Learned estimates of DFT results for possibly hypothetical materials (not first-principles results):

We ran ML-r²SCAN on Rh₃Mn₂Zn in P4/mmm, #123 and found that its characteristic Debye temperature Θ is 414 K.
When ZrMn₁₆Nb₇ in Ccc2, #37 is calculated with ML-r²SCAN, the characteristic Debye temperature Θ is 455 K.
We ran ML-r²SCAN on Sr4Ca8Nd3O15 in C2/m and found that its characteristic Debye temperature Θ is 517 K.
When PtSc in I41/amd is calculated with ML-r²SCAN, the characteristic Debye temperature Θ is 258 K.
When Al4NiPd in C2/m is calculated with ML-r²SCAN, the characteristic Debye temperature Θ is 481 K.
We ran ML-r²SCAN on Pd₇Pt₂ in C2/m, #12 and found that its characteristic Debye temperature Θ is 280 K.
When Zr₆FBi₂ in P6̄2m, #189 is calculated with ML-r²SCAN, the characteristic Debye temperature Θ is 260 K.
When Ba₂Al₃Zn₄Au in I4/mmm, #139 is calculated with ML-r²SCAN, the characteristic Debye temperature Θ is 234 K.
When PdIr₂InPt in P4/mmm, #123 is calculated with ML-r²SCAN, the characteristic Debye temperature Θ is 302 K.
We ran ML-r²SCAN on Pd3As2P4 in Pbca and found that its characteristic Debye temperature Θ is 390 K.
When Ni2TiSn in Fm-3m is calculated with ML-r²SCAN, the characteristic Debye temperature Θ is 333 K.
We ran ML-r²SCAN on LuLi₂Si₂ in I4/mmm, #139 and found that its characteristic Debye temperature Θ is 435 K.